film of foordite SnNb2O6 (100) on tetragonal CuGaSe2 (101) / ML-r2SCAN+rVV10 with HSE06 band edges / valence offset (film less substrate): -0.59 eV
GdKSe2 (space group #166) / ML-r2SCAN+rVV10 / mean electron effective mass: 0.64 m_e
SnCr6Ca (space group #139) / ML-PBEsol / shear modulus: 56 GPa
Ti0.5Ta0.36Si0.14O2.18 glass / ML-r2SCAN (remark: a learned potential made the glass) / formation energy: -2.84 eV/atom
Ta4CN3 (space group Pm-3m) / ML-r2SCAN / plasma frequency: 9.58 eV
Cd8Cu4Se3S9 (space group Pm), (101) surface / ML-r2SCAN+rVV10 / surface energy: 0.52 J/m2
SrZr0.5Hf0.5O3/BaSn0.25Ti0.75O3 interface, pseudomorphic on LaIn0.5Lu0.5O3(001) / an ML model of a dielectric-dependent hybrid + spin-orbit coupling (remark: this method failed a lab check) / hole barrier from the first layer into the second: -0.63 eV
AlGaAs (31.25% Al)/GaAs0.8125P0.0625Sb0.125 interface, pseudomorphic on InP(110) / ML-HSE06 + spin-orbit coupling (remark: this method failed a lab check) / hole barrier from the first layer into the second: -0.26 eV
RbTlSnF6 (space group P-31c) / ML-HSE06, on the structure from r2SCAN / electronic permittivity in HSE06: 2.13
Rh3SnCu3Ti (space group #123) / ML-HSE06 / predicted band gap: 0.00 eV
Co7Ge3 (space group #12) / ML-r2SCAN / formation energy: 0.00 eV/atom
GaCo2BiO5 (space group #14) / ML-r2SCAN+U / hole mass: 5.7 m_e
Pd (001) deposited on MgWO4 (−111) / ML-r2SCAN+rVV10 with HSE06 band edges / electron barrier: 1.28 eV
AlP (space group P42/mnm), interstitial H / an ML model of the study of a defect (r2SCAN, against HSE06's band edges, with one trapped carrier's self-interaction removed) (remark: further charges may be stable) / defect's formation energy in mid-gap, under the growth that favours it: 1.78 eV
monolayer PdSe2 on Ta2Se / ML-r2SCAN+rVV10 / unrelaxed work of separation: 0.37 J/m²
Y3LaS6 (space group #11), vacancy-mediated lanthanum self-diffusion, ion charge: 3, path: the easiest / ML-r2SCAN+rVV10 on a learned potential's paths / migration barrier: 1.61 eV